Estimates, from a fitted model

ML-estimated lattice thermal conductivity [W/(m K)]
I-42d CdSiSb2: 4.23
Eu0.893Ba0.047Mn4Sb12.07: 1.25
GaCuTeO: 2.76
RbCoS2: 3.90
HfSbRh: 12.5
Ca5Al2Sn6: 1.69
CuIn0.32Al0.68Te2: 3.98
Cu0.01Y0.1Bi1.9S3: 0.82
CsBiO2: 0.90
YbBi2Ga2: 2.48
AuIn2Y: 2.54
InSnTe3: 0.76
SrGeAs2: 1.87
Ge2As2S5: 2.17
SnBa4N4: 1.55
Ba0.8832Yb0.0768Fe4Sb11.94: 1.71
Sc5In2Sb6: 2.75
Yb0.658Sc0.282Ru4Sb12.07: 1.41
GaSiTe3: 1.46
LaAs5: 2.04
Mn0.47Co0.53Ge2: 3.98
tetragonal Al1.35S0.213Se0.497As0.94 (#129): 7.5
Ca0.5Yb0.5FeSb: 2.70
SnP7O3: 5.7
Ca0.9506Sr0.0294Fe4Tl12.08: 1.01
Au4NaCl2: 0.466
La0.89Li4Se4.808Pd7.212: 1.00
AuGe2: 3.10
SnScB: 12.9
Fe0.2375Zn0.0125VS2: 5.8
Na2ZnGeTe4: 0.54
Fe12Ti2P7: 8.0